Machine-learning estimates for materials that may not exist (not first-principles results)

ML-HSE06+SOC gives an In₀.₃₁₂₅Ga₀.₆₈₇₅As₀.₄₃₇₅P₀.₅₆₂₅/Al₀.₈₇₅Ga₀.₁₂₅As₀.₈₇₅P₀.₀₆₂₅Sb₀.₀₆₂₅ heterostructure (substrate: GaAs₀.₁₈₇₅Sb₀.₈₁₂₅(001)) (remark: this method failed a lab check) a valence band offset ΔEv (positive if lower in the second layer) of 0.20 eV.
ML-DFT-r2SCAN gives SrY₆FePtO₁₅ (P2₁/c) a shear modulus of 63 GPa.
ML-DFT-r2SCAN gives Fr3FeH6 (Fm-3m) an electron effective mass m* of 1.32 mₑ.
ML-r2SCAN+rVV10 gives Pb₃TcO₆ (Cmc2₁) (remark: without LO-TO splitting) a highest optical phonon frequency at Γ of 818 1/cm.
ML-DFT-HSE06 gives Er₆Ge₃Rh₄Se₅ (P3m1) (remark: 4f levels left out) an estimated Eg of 0.00 eV.
ML-DFT-r2SCAN predicts that the neutral point defect Va_Ba in BaSc₉Ga₅Ni₆ (P1̄) (Ba-rich limit) has a defect formation energy of 1.89 eV.
ML-r2SCAN+rVV10 predicts that monolayer ZrNCl on a Cd(0001) electrode has an unrelaxed work of separation W_sep of 0.36 J/m2.
ML-HSE06+D3 gives Pu₄Ta₂CuAgS₁₂ (P3̄1m) an E_form of -1.44 eV/atom.
ML-DFT-HSE06 gives CaGaAl₃O₇ (P2₁) an ε_inf of 2.75.
ML-r2SCAN+rVV10 gives an orthorhombic La₄O₄Se₃(110)/tetragonal SnO₂(101) junction (remark: this method failed a lab check) a work of separation W_sep of 1.42 J/m2.
ML-DFT-r2SCAN gives Cs₃Zn₈Ge₃Pd₂Pt₃ (Cmce) a Drude plasma energy ħΩ_p of 2.70 eV.
ML-DFT-r2SCAN gives the (211) surface of IrOs3 (P42/mmc) a γ_surf of 3.45 J/m2.